ML-r²SCAN+rVV10 gives Pm-3m CoAl(110) deposited on R-3m PtCoO2(01-12) (remark: this method failed a lab check) a work of separation of 2.88 J/m².
ML-r²SCAN+rVV10 predicts that Pnna GeAsSe(001) deposited on P42/nmc ZrO2(101), lattice match 3 (remark: this method failed a lab check) has a work of separation of 0.40 J/m².
ML-r²SCAN+rVV10 predicts that Fm-3m Yb(100) deposited on Pm-3m TiRe(111) (remark: this method failed a lab check) has a work of separation of 3.16 J/m².
ML-r²SCAN+rVV10 gives Fm-3m TaC(100) on I4/mcm CuAl2(101) (remark: this method failed a lab check) a work of separation of 1.91 J/m².
ML-r²SCAN+rVV10 gives P4/mmm PdHg(101) deposited on Fm-3m Ni(110), lattice match 2 (remark: this method failed a lab check) a work of separation of 2.90 J/m².
ML-r²SCAN+rVV10 gives Fm-3m BaO(100) deposited on Pm-3m RbAu(110), lattice match 2 (remark: this method failed a lab check) a work of separation of 0.41 J/m².
ML-r²SCAN+rVV10 gives Fm-3m Rh(111) deposited on R-3m As(0001) (remark: this method failed a lab check) a work of separation of 2.49 J/m².
ML-r²SCAN+rVV10 gives P63/mmc Mg(0001) deposited on Fddd RuAl2(101) (remark: this method failed a lab check) a work of separation of 2.02 J/m².
ML-r²SCAN+rVV10 gives P-3m1 Ag2BaS2(10-11) deposited on Cmcm La3NbO7(110) (remark: this method failed a lab check) a work of separation of 0.95 J/m².
ML-r²SCAN+rVV10 predicts that Pa-3 PdAs2(100) deposited on Fd-3m Si(100), lattice match 3 (remark: this method failed a lab check) has a work of separation of 1.96 J/m².
ML-r²SCAN+rVV10 gives P4132 Nb3Al2C(100) on Pm-3m Pd3Sn(110) (remark: this method failed a lab check) a work of separation of 4.25 J/m².
ML-r²SCAN+rVV10 predicts that P4/nmm LaOF(100) on F-43m BN(110) (remark: this method failed a lab check) has a work of separation of 1.10 J/m².
ML-r²SCAN+rVV10 gives P-6m2 TaN(10-10) on Fm-3m ScSe(100) (remark: this method failed a lab check) a work of separation of 1.75 J/m².
ML-r²SCAN+rVV10 predicts that P21/c As2Se3(010) on Fm-3m BaF2(110), fit 2 (remark: this method failed a lab check) has a work of separation of 0.22 J/m².
ML-r²SCAN+rVV10 gives F-43m ZnSe(100) deposited on P63/mmc Lu(10-10) (remark: this method failed a lab check) a work of separation of 2.66 J/m².
ML-r²SCAN+rVV10 gives Fm-3m PbS(100) deposited on P63/mmc SrAgP(10-12) (remark: this method failed a lab check) a work of separation of 0.86 J/m².